Machine-learning estimates, not calculations

With surrogate r2SCAN+rVV10, we obtain for a V3Si(100)/LaPt2(110) junction a work of separation of 3.16 J/m².
With surrogate r2SCAN+rVV10, we obtain for P63/mmc Sc2O2S(0001) on Fm-3m PbSe(110) a work of separation of 0.44 J/m².